Surrogate-model predictions

With ML-predicted r2SCAN+rVV10, we obtain for cubic K$_2$Se(111) covered by monoclinic SnNb$_2$O$_6$(100) an interface separation energy of 0.8 J/m^2.
Calculations on I4/mmm CaO2(001) on P3121 GaPO4(10-12) with ML-predicted r2SCAN+rVV10 yield an interface separation energy of 0.6 J/m^2.
Calculations on Fm-3m PtIn2(111) on F-43m ZnTe(111)B with ML-predicted r2SCAN+rVV10 (remark: this method failed a lab check: work of separation) yield an interface separation energy of 1 J/m^2.
With ML-predicted r2SCAN+rVV10, we obtain for hexagonal Hf(10$\bar{1}$1) covered by cubic TiRe(100) an interface separation energy of 6.1 J/m^2.
With ML-predicted r2SCAN+rVV10, we obtain for CuPd(110) on HfO2(100) (polar orthorhombic hafnia structure) (remark: this method failed a lab check: a work of adhesion's change between two substrates) a work of interfacial separation per unit area of 1.3 J/m^2.
Calculations on orthorhombic TiGe$_2$(001) covered by cubic Ni$_3$Ge(111) with ML-predicted r2SCAN+rVV10 yield an interface separation energy of 3.9 J/m^2.
With ML-predicted r2SCAN+rVV10, we obtain for cubic YZn(111) covered by orthorhombic Ag$_3$Sn(100) an interface separation energy of 2.2 J/m^2.
Calculations on cubic Al(100) covered by hexagonal Ho(0001) with ML-predicted r2SCAN+rVV10 yield an interface separation energy of 2.6 J/m^2.
With ML-predicted r2SCAN+rVV10, we obtain for rhombohedral KErTe$_2$(10$\bar{1}$4) covered by TiSi$_2$(010) [Fddd] (remark: this method failed a lab check: work of separation) an interface separation energy of 0.9 J/m^2.
Calculations on Pnma Ni3B(010) on I-42d SiO2(101) with ML-predicted r2SCAN+rVV10 (remark: this method failed a lab check: work of separation) yield an interface separation energy of 2.3 J/m^2.
With ML-predicted r2SCAN+rVV10, we obtain for a film of Rh(111) on MgB$_2$(10$\bar{1}$1) (aluminium diboride structure) (remark: this method has passed no lab check, and failed one on pairs that react) a work of interfacial separation per unit area of 4.2 J/m^2.
With ML-predicted r2SCAN+rVV10, we obtain for orthorhombic Ca$_2$SnO$_4$(101) covered by hexagonal Ru(10$\bar{1}$0) (remark: this method failed a lab check: work of separation) an interface separation energy of 1.6 J/m^2.